solid solution of bromine in ruthenium at a temperature of 850 K / ML-r2SCAN / free energy of segregation to grain boundaries: -1.54 eV